Rough figures, taken from calculations and perturbed at random.

The VBM of MoSe2 relative to PtSTe obtained with approximate r²SCAN+rVV10 with HSE06 band edges for the PtSTe/MoSe2 vdW heterojunction (remark: this method failed a lab check: barrier for holes) is about -0.6 eV.
The table lists the approximate r²SCAN+rVV10 with HSE06 band edges VBM of GaGeTe relative to Cu2WS4 for the Cu2WS4/GaGeTe vdW heterojunction (remark: this method failed a lab check: barrier for holes) as 1.1 eV.
For the WSeTe/SnSe2 vdW heterojunction (remark: unreliable, as it has next to no gap; this method failed a lab check: barrier for holes), the approximate r²SCAN+rVV10 with HSE06 band edges VBM of SnSe2 relative to WSeTe is about -1.4 eV.
For the VBM of MoSi2N4 relative to InSe for the InSe/MoSi2N4 vdW heterojunction (remark: this method failed a lab check: barrier for holes), the approximate r²SCAN+rVV10 with HSE06 band edges value is about 0.27 eV.
The VBM of MoTe2 relative to WS2 for the WS2/MoTe2 vdW heterojunction (remark: this method failed a lab check: barrier for holes), according to approximate r²SCAN+rVV10 with HSE06 band edges, is 0.51 eV.
Approximate r²SCAN+rVV10 with HSE06 band edges VBM of BiOBr relative to SnS for the SnS/BiOBr vdW heterojunction (remark: this method failed a lab check: barrier for holes): -2.85 eV.
Evaluating the VBM of BiOCl relative to YOBr for the YOBr/BiOCl vdW heterojunction (remark: this method failed a lab check: barrier for holes) with approximate r²SCAN+rVV10 with HSE06 band edges gives -0.63 eV.
Within the approximate r²SCAN+rVV10 with HSE06 band edges approximation, the VBM of WSSe relative to MoSSe for the MoSSe/WSSe vdW heterojunction (remark: this method failed a lab check: barrier for holes) takes the value 0.23 eV.
At the approximate r²SCAN+rVV10 with HSE06 band edges level, the VBM of PtSe2 relative to Sb2Te2Se for the Sb2Te2Se/PtSe2 vdW heterojunction (remark: this method failed a lab check: barrier for holes) is -0.4 eV.
According to approximate r²SCAN+rVV10 with HSE06 band edges, the VBM of phosphorene relative to Cu2WS4 for Cu2WS4 on phosphorene (remark: this method failed a lab check: barrier for holes) equals 1.12 eV.
Based on approximate r²SCAN+rVV10 with HSE06 band edges, the VBM of GaTe relative to SnSe2 for the SnSe2/GaTe vdW heterojunction (remark: this method failed a lab check: barrier for holes) is estimated at about 1.08 eV.
For the In2Se3-tet/GeSe vdW heterojunction (remark: this method failed a lab check: barrier for holes), the approximate r²SCAN+rVV10 with HSE06 band edges VBM of GeSe relative to In2Se3-tet is about 0.82 eV.
For the YOBr/BN vdW heterojunction (remark: this method failed a lab check: barrier for holes), the VBM of BN relative to YOBr expected from approximate r²SCAN+rVV10 with HSE06 band edges is about 1.1 eV.
Evaluating the VBM of PbFI relative to LaOCl for the LaOCl/PbFI vdW heterojunction (remark: this method failed a lab check: barrier for holes) with approximate r²SCAN+rVV10 with HSE06 band edges gives 0.88 eV.
With exchange and correlation described by approximate r²SCAN+rVV10 with HSE06 band edges, the VBM of WTeS relative to LaOBr for the LaOBr/WTeS vdW heterojunction (remark: this method failed a lab check: barrier for holes) is about 2.0 eV.
Using approximate r²SCAN+rVV10 with HSE06 band edges, we find that the VBM of PtSeTe relative to ZrS2 for ZrS2 on PtSeTe (remark: unreliable, as it has next to no gap; this method failed a lab check: barrier for holes) is 2.03 eV.
The predicted VBM of MoSi2N4 relative to BiBrTe for the BiBrTe/MoSi2N4 vdW heterojunction (remark: this method failed a lab check: barrier for holes), using approximate r²SCAN+rVV10 with HSE06 band edges, is 0.41 eV.
Question: For the MgPSe3/SnSe2 vdW heterojunction (remark: this method failed a lab check: barrier for holes), what is the VBM of SnSe2 relative to MgPSe3 in approximate r²SCAN+rVV10 with HSE06 band edges? Answer: 0.13 eV.
